crystal & symmetry & system & theory & remark & result \\
\hline
tin sesquisulfide (001) (Pnma)/SrMg2N2(10-11) (P-3m1) heterointerface & - & - & ML-r2SCAN+rVV10 with HSE06 band edges & - & band offset VBM(Sn2S3) − VBM(SrMg2N2) -0.4 eV \\
thallium gold sulfide TlAuS & C2/m & (111) facet, from the bulk band edges & ML-HSE06 hybrid DFT & - & valence band maximum below the vacuum level 5.0 eV \\
Bi2GeO5 & Cmc21 & native oxygen interstitial (O_i), in the growth that favours it most & ML-r2SCAN with HSE06 band edges & further charges may be stable & defect formation energy at mid-gap 1.8 eV \\
Ga16BiBAs16 & C2/c & at 300 K & ML-r2SCAN+rVV10 & - & isotopically pure κph 13 W/m·K \\
BaZnPF & P4/nmm & Ba and Zn on each other's sites, charge: 0 & ML-r2SCAN meta-GGA & - & swap energy ΔE_swap for two nearby atoms 5.8 eV \\
niobium pentoxide (001) (C2/c)/AlInP2(112) (P-4m2) [zincblende (110)] heterointerface & - & - & ML-r2SCAN+rVV10 with HSE06 band edges & - & band offset VBM(Nb2O5) − VBM(AlInP2) -3.1 eV \\
cuspidine (Ca4Si2O7F2) & - & nitrogen at the oxygen position (N_O) & ML-DD-RSH-CAM & further charges may be stable & (0/-) thermodynamic transition level above the valence band edge 4.3 eV \\
Zr5Ge3–silicon(100) interface & - & - & ML-r2SCAN with HSE06 band edges & this method failed a lab check & ΦBn 0.3 eV \\
lanthanum vanadium cobalt nitride La2VCoN & P4/mmm & - & ML-r2SCAN meta-GGA & - & estimated bandgap energy 0.0 eV \\
tantalum rhenium carbide TaRe2C & Cmcm & (131) facet & ML-DFT (PBEsol) & - & workfunction 4.6 eV \\
CdTe/Zn0.25Cd0.75Se on CdTe(001) & - & - & ML-HSE06 + SOC & this method failed a lab check & band offset CBM(Zn0.25Cd0.75Se) − CBM(CdTe) -0.6 eV \\
ScPt–boron phosphide (110) interface & - & - & ML-r2SCAN meta-GGA & - & γ_int 1.0 J/m² \\